Estimated by a model fitted to DFT

formula & theory & remark & W$_{sep}$ [J/m²] \\
\hline
Pm-3m HfIr3(111) on R-3m PdCoO2(01-15) & ML-estimated r²SCAN+rVV10 & - & 3.06 \\
Fm-3m Au(110) on Pm-3m Mg3NF3(100) & ML-estimated r²SCAN+rVV10 & this method failed a lab check: work of separation & 1.26 \\